Estimates from a network trained on simulations for materials that may not exist (not calculations).

We ran ML-r2SCAN meta-GGA on Ba2Sb2O7 (Pmmn) and found that its bulk modulus is 122 GPa.

When melt-quenched amorphous 38SnO2·31.3ZnO·11.7Ta2O5·19SiO2 is calculated with ML-r2SCAN+rVV10 (remark: a learned potential made the glass), the density is 6.05 g/cm³.

When Hf in Cu at 650 K is calculated with ML-r2SCAN meta-GGA, the free energy of segregation to grain boundaries is -0.84 eV.

When the (100) surface of sodium scandium indium selenide Na3Sc2InSe6 (C2/m) (from the bulk band edges) is calculated with ML-HSE06 hybrid DFT, the ionization potential is 5.58 eV.

When Zr5BN4 (C2/m) is calculated with ML-HSE06 hybrid DFT, the predicted band gap is 0.00 eV.

When the (102) surface of hafnium titanium oxide Hf7TiO16 (P1) is calculated with ML-r2SCAN meta-GGA, the surface energy is 1.41 J/m2.

When the yttrium zirconium oxide Y2Zr24O51 (Pmm2) is calculated with ML-r2SCAN meta-GGA, the shear modulus is 81 GPa.

We ran ML-r2SCAN meta-GGA on a dilute S solute in W (Pm-3n) and found that its heat of solution from its element is 2.31 eV.